Approximate values: calculated results with some random noise added.

Within approximate DFT-r2SCAN, the solute-vacancy binding energy (positive = attractive) for diffusion of the Re$_\text{Nb}$-V$_\text{Nb}$ complex in bcc Nb (Im$\bar{3}$m) comes to 0.19 eV.
The solute-vacancy binding energy (positive = attractive) that approximate DFT-r2SCAN assigns to diffusion of the Mo$_\text{Nb}$-V$_\text{Nb}$ complex in bcc Nb (Im$\bar{3}$m) is about 0.15 eV.
The approximate DFT-r2SCAN result for the solute-vacancy binding energy (positive = attractive) of diffusion of the Re$_\text{Ni}$-V$_\text{Ni}$ complex in fcc Ni (Fm$\bar{3}$m) is 0.13 eV.
For diffusion of the Nb$_\text{Ag}$-V$_\text{Ag}$ complex in fcc Ag (Fm$\bar{3}$m), we find the approximate DFT-r2SCAN solute-vacancy binding energy (positive = attractive) to be -0.05 eV.
For diffusion of the Zn$_\text{Pt}$-V$_\text{Pt}$ complex in fcc Pt (Fm$\bar{3}$m), the solute-vacancy binding energy (positive = attractive) at the approximate DFT-r2SCAN level of theory is -0.02 eV.
Density functional theory with approximate DFT-r2SCAN puts the solute-vacancy binding energy (positive = attractive) for diffusion of the Ru$_\text{Cu}$-V$_\text{Cu}$ complex in fcc Cu (Fm$\bar{3}$m) at about 0.0 eV.
In approximate DFT-r2SCAN, the solute-vacancy binding energy (positive = attractive) associated with diffusion of the Au$_\text{W}$-V$_\text{W}$ complex in bcc W (Im$\bar{3}$m) is about 0.79 eV.
